# Machine-learning estimates for known or invented materials

| Compound | Space group | Theory | Estimated energy band gap [eV] |
|---|---|---|---|
| NiPtSbO6 | P42nm | ML-HSE | 0.3 |
| Ti14H8Cu2Nb6O | C2/c | ML-HSE | 0.0 |